Estimates, from a fitted model

# ML-estimated phononic thermal conductivity [W/(m K)]; ML-estimated melting temperature T_m [kelvin]; ML-estimated coefficient of thermal expansion [10⁻⁶/K]; ML-estimated enthalpy of formation from the elements [eV/atom]
Rb0.9K0.1PrSe2 | 1.90 1600 16.7 -1.96
Sr0.3Hf0.7 | 3.25 1600 11.0 0.04
Ce0.91Fe4Sb11.3715As0.5985 | 1.53 1200 12.9 -0.23
Al3Co | 3.49 1400 12.4 -0.40
HgMo3Se4 | 1.95 1400 13.1 -0.50
CdFe2Sn0.45Sb0.55 | 1.99 1200 15.3 0.00
Ta4.16Ni4.84P4 | 6.1 1800 9.6 -0.74
Sr5Ga2Sb6 | 0.96 1300 15.5 -0.90
AlVNi | 15.5 1600 11.0 -0.39
Sr5Al2Si6 | 2.52 1400 13.8 -0.48
Ce2Cu5Pd5 | 3.24 1400 13.4 -0.45
HgCu2Te2 | 0.76 980 15.0 -0.15
Ni45Co5Mn39.53In10.47 (Fm-3m, no. 225) | 6.5 1400 14.9 -0.19
Li1.88Cs0.12W2O7 (P-1, no. 2) | 1.35 1000 18.6 -2.30
Sr0.15Ca0.85Co1.84As2 | 4.64 1400 15.9 -0.64
Pr0.91Fe3.94Os0.06Sb11.97 | 1.26 1200 13.1 -0.21